Estimates for ideal, clean interfaces

{"formula": "R3m Sb2TeSe2(0001) on R-3m CsICl2(01-12)", "xc": "estimated r2SCAN+rVV10", "work of separation [J/m^2]": 0.16}
{"formula": "NiAs(10-11)/Fe(110) interface", "xc": "estimated r2SCAN+rVV10", "work of separation [J/m^2]": 3.55}
{"formula": "BeSe(110)/Ba2ZnSb2(110) interface", "xc": "estimated r2SCAN+rVV10", "work of separation [J/m^2]": 0.42}
{"formula": "P6/mmm YSi2(10-10) on P4/nmm LaOF(001)", "xc": "estimated r2SCAN+rVV10", "remark": "this method failed a lab check: work of separation", "work of separation [J/m^2]": 1.06}
{"formula": "TmIn3(100)/RuSi(100) interface", "xc": "estimated r2SCAN+rVV10", "remark": "this method failed a lab check: work of separation", "work of separation [J/m^2]": 3.07}
{"formula": "La(001) on LiNbO3(11−20) (lithium niobate structure)", "xc": "estimated r2SCAN+rVV10", "remark": "this method failed a lab check: a work of adhesion's change between two substrates", "work of separation [J/m^2]": 1.84}
{"formula": "Cmcm Pd3S(001) on P42/mnm ZnF2(100)", "xc": "estimated r2SCAN+rVV10", "remark": "this method failed a lab check: work of separation", "work of separation [J/m^2]": 0.67}
{"formula": "YGe(111)/Ni3Ge(100) interface", "xc": "estimated r2SCAN+rVV10", "work of separation [J/m^2]": 3.74}
{"formula": "P-3m1 Zr5Te6(11-20) on I41md NbAs(001)", "xc": "estimated r2SCAN+rVV10", "work of separation [J/m^2]": 3.21}
{"formula": "Rb2O(100)/Cu2ZnSnS4(100) interface", "xc": "estimated r2SCAN+rVV10", "work of separation [J/m^2]": 0.66}
{"formula": "SrSi6N8(010)/BaSb2O6(10-11) interface", "xc": "estimated r2SCAN+rVV10", "work of separation [J/m^2]": 1.6}
{"formula": "Hf3Te2(001)/NiSb(10-10) interface", "xc": "estimated r2SCAN+rVV10", "work of separation [J/m^2]": 0.37}